Estimates, from a fitted model

For each compound: ML-estimated forbidden gap [eV]; ML-estimated Debye temperature [K]; ML-estimated volume per atom [Å³]; ML-estimated relative permittivity
SrSbSBr3 2.64 160 30.6 20.1
DyNiAs₀.₁Sb₀.₉ 0.21 310 20.7 19.4
Cs1 S3 Sr1 Yb1 2.85 220 28.4 10.9
K1 S3 Sc1 Sr1 3.17 320 24.2 12.6
Eu2 Ge2 O1 Se6 Zn1 1.98 210 25.3 11.0
K3Er0.8Bi1.2Cl9 3.45 170 29.8 10.7
Bi2 Br7 Cs1 2.59 110 36.2 14.0
LiSnAs 0.55 260 22.4 20.7
Ga₀.₁₁TePb₀.₈₉ 0.39 160 32.8 236
Bi₁.₄₄Sb₀.₅₆Te₃ 0.15 160 33.1 151
Al0.98In0.02As [F-43m] 2.22 380 22.8 10.2
Ba2 Ni1 O6 Ti1 1.65 430 13.04 28.1
HfS₁.₈₇Te₀.₁₃ [No. 164] 1.40 230 23.2 27.7
La3W(BrO2)3 3.58 280 17.25 18.0
Bi1 Cu1 K2 S3 1.25 210 26.0 18.0
As4 Na6 S13 2.36 230 23.8 9.5
Zn₀.₉₈Cd₀.₀₂Te 2.25 220 28.2 10.0
InAs₀.₈₇P₀.₁₃ 0.47 250 27.6 15.1
CrBi₁.₇₅As₀.₂₅I₂O₁₁ 2.46 250 14.64 21.1
NdNb2AsS8 1.47 280 21.9 20.8
Hg1 Mg1 S2 2.49 210 23.6 10.4
F1 N1 O4 P5 Re1 Ti5 0.35 460 13.61 28.0
Cu1 Lu2 O4 1.64 360 11.93 16.1
Cd₀.₄₈Mg₀.₅₂Se 2.82 210 27.0 8.0
H9CrMo6O24 2.79 340 12.21 7.4
Li₂In₁.₈Al₀.₂SiSe₆ 2.67 220 24.9 9.2
Cu0.4Mn0.6Ga2PbO5 2.35 330 13.51 16.1
CdSe₀.₉₇S₀.₀₃ 1.74 180 27.9 9.7
Bi2TeS2 0.33 180 28.3 92
F6 Mn2 Sn1 5.47 300 14.38 10.6
Na2SiGa2S6 3.64 270 22.7 8.2
Cl1 Cu6 O5 P1 2.59 280 13.00 8.6